Estimated by a model fitted to DFT

ML-predicted r2SCAN+rVV10 run on Cmcm CaTi2O4(001) on P212121 ZnO2H2(001) (remark: this method failed a lab check: work of separation) finished: interface separation energy = 1.7 J m⁻²
ML-predicted r2SCAN+rVV10 run on L12 Ni₃Si(111)/cubic Yb(111) interface finished: interface separation energy = 2.94 J m⁻²
ML-predicted r2SCAN+rVV10 run on rutile RuO₂(110)/monoclinic Ga₂S₃(010) interface (remark: this method failed a lab check: work of separation) finished: interface separation energy = 0.74 J m⁻²
ML-predicted r2SCAN+rVV10 run on orthorhombic FeAl₆(001)/tetragonal MgF₂(110) interface (remark: this method failed a lab check: work of separation) finished: interface separation energy = 0.76 J m⁻²
ML-predicted r2SCAN+rVV10 run on Pm-3n V3Si(100) on F-43m GaN(100) (remark: this method failed a lab check: work of separation) finished: interface separation energy = 5.1 J m⁻²
ML-predicted r2SCAN+rVV10 run on Ba(110)/ZrSi(111) (remark: this method has passed no lab check, and failed one on pairs that react) finished: work of interfacial separation per unit area = 1.53 J m⁻²
ML-predicted r2SCAN+rVV10 run on Co(0001)/LaScO₃(010) (remark: this method failed a lab check: a work of adhesion's change between two substrates) finished: work of interfacial separation per unit area = 1.29 J m⁻²
ML-predicted r2SCAN+rVV10 run on orthorhombic NiGe(101)/hexagonal Ru₂B₃(10-10) interface finished: interface separation energy = 3.52 J m⁻²